# Estimates from a network trained on simulations for known or invented materials

monoclinic Ag8ZnSn2 (C2/m, No. 12) by ML-r2SCAN meta-GGA → interband ε_2 at 1.5 eV 23
cubic Sr2Mn2SiAg4Rh2 (Fm-3m, No. 225) by ML-r2SCAN meta-GGA → interband ε_2 at 1.5 eV 19
tetragonal La3ZnGa2Ir6W (I-42m, No. 121) by ML-r2SCAN meta-GGA → interband ε_2 at 1.5 eV 28
tetragonal Ca2Pd4In3Al (P-4m2, No. 115) by ML-r2SCAN meta-GGA → interband ε_2 at 1.5 eV 17
monoclinic La2TiHf2 (C2/m, No. 12) by ML-r2SCAN meta-GGA → interband ε_2 at 1.5 eV 33
V6PtZn (Pm-3) by ML-r2SCAN meta-GGA → interband ε_2 at 1.5 eV 48
Y5Zn6Ni3Sn5 (Cm) by ML-r2SCAN meta-GGA → interband ε_2 at 1.5 eV 25
orthorhombic La3Y2Hf5Nb10N18 (Ibam, No. 72) by ML-r2SCAN meta-GGA → interband ε_2 at 1.5 eV 19
Ti3Nb9Sb3C (Pn-3) by ML-r2SCAN meta-GGA → interband ε_2 at 1.5 eV 35
trigonal Zr7Ge4Pt4Rh (P-3m1, No. 164) by ML-r2SCAN meta-GGA → interband ε_2 at 1.5 eV 23
triclinic La10Ga2CoAgIr (P1, No. 1) by ML-r2SCAN meta-GGA → interband ε_2 at 1.5 eV 31
orthorhombic Mg18Zr3Zn6Sn7 (Immm, No. 71) by ML-r2SCAN meta-GGA → interband ε_2 at 1.5 eV 36
cubic Y2PtIn (Fm-3m, No. 225) by ML-r2SCAN meta-GGA → interband ε_2 at 1.5 eV 9
U5Ag4Si (Pmma) by ML-r2SCAN meta-GGA → interband ε_2 at 1.5 eV 31
rhombohedral LaYCo8B2 (R-3m, No. 166) by ML-r2SCAN meta-GGA → interband ε_2 at 1.5 eV 30
tetragonal Mn3Nb4Pd2W3 (I4/mmm, No. 139) by ML-r2SCAN meta-GGA → interband ε_2 at 1.5 eV 38
VNi12In3 (P4/mmm) by ML-r2SCAN meta-GGA → interband ε_2 at 1.5 eV 46
tetragonal Sc5Co4Ni (P4/mmm, No. 123) by ML-r2SCAN meta-GGA → interband ε_2 at 1.5 eV 15
cubic MgIn5I8 (F-43m, No. 216) by ML-r2SCAN meta-GGA → interband ε_2 at 1.5 eV 1.0
hexagonal ScRh3Sn2 (P6mm, No. 183) by ML-r2SCAN meta-GGA → interband ε_2 at 1.5 eV 23
rhombohedral PtAu3 (R-3m, No. 166) by ML-r2SCAN meta-GGA → interband ε_2 at 1.5 eV 16
orthorhombic BaPtGe4 (Cmcm, No. 63) by ML-r2SCAN meta-GGA → interband ε_2 at 1.5 eV 28
orthorhombic ordered TiSn1.5Si0.5 (Pmma, No. 51) by ML-r2SCAN meta-GGA → interband ε_2 at 1.5 eV 29
tetragonal Zn3Ni3Ag2Pd7Au2 (P4mm, No. 99) by ML-r2SCAN meta-GGA → interband ε_2 at 1.5 eV 24
orthorhombic ThSc2Ni5Ge5 (Fmmm, No. 69) by ML-r2SCAN meta-GGA → interband ε_2 at 1.5 eV 20
orthorhombic Hf2TiC3 (Pnma, No. 62) by ML-r2SCAN meta-GGA → interband ε_2 at 1.5 eV 17
tetragonal Gd2Ge4PdW3 (P-4m2, No. 115) by ML-r2SCAN meta-GGA → interband ε_2 at 1.5 eV 24
tetragonal Sr2MnH6 (I4/mmm, No. 139) by ML-r2SCAN meta-GGA → interband ε_2 at 1.5 eV 0.22
monoclinic Ta2Rh4Zn3 (C2/m, No. 12) by ML-r2SCAN meta-GGA → interband ε_2 at 1.5 eV 26
Sc2IrSi3 (Cm) by ML-r2SCAN meta-GGA → interband ε_2 at 1.5 eV 26
Pd7CuP2 (I4/mmm) by ML-r2SCAN meta-GGA → interband ε_2 at 1.5 eV 20
tetragonal MgAu2In (P4/mmm, No. 123) by ML-r2SCAN meta-GGA → interband ε_2 at 1.5 eV 36